Machine-learning estimates for materials that may not exist (not first-principles results).

We ran ML-r²SCAN+U shifted to the HSE06 gap on SrGe2O4 in I41/amd and found that its optical constant n at 589 nm is 1.91.
We ran ML-DFT (r2SCAN) on NiZnScCa in P4/nmm and found that its energy of the lowest-lying plasmon is 12.0 eV.